Estimates, from a fitted model

For each compound: ML-estimated transverse sound velocity [km/s]; ML-estimated enthalpy of formation [eV/atom]; ML-estimated Debye temperature [K]; ML-estimated bulk modulus K [GPa]; ML-estimated highest phonon frequency [THz]
molybdenum zirconium scandium boride Mo0.809Zr0.0333Sc0.0007B2 = 5.4 -0.42 808 272 27.3
Ni4Sb11.2Sn0.8 = 2.37 -0.18 256 89 6.75
copper silver indium telluride Cu0.71Ag0.29InTe2 = 1.74 -0.31 183 39.9 5.44
SnMg2GeP4 = 3.07 -0.41 373 67 11.9
HgGeO3 = 2.05 -1.33 286 126 22.4
Ti1.12Rh0.686Ir0.294Sb0.9 = 2.56 -0.85 305 142 7.82
F2 = 1.38 -0.22 157 4.01 33.2